Properties predicted by machine learning (not calculations):

Calculations on orthorhombic Al18GeSe7O50 (space group Pna2_1, #33) with ML-HSE06 yield a high-frequency relative permittivity of 3.3.
With ML-r2SCANh, we obtain for MnGeO4 (space group Pmmm) a high-frequency relative permittivity of 6.0.